1. Y2Er6V3Te16 in C2/m, #12: ML-r2SCAN+rVV10 (remark: 4f moments left out) maximum integrated spin magnetization within an atomic sphere 2.4 μ_B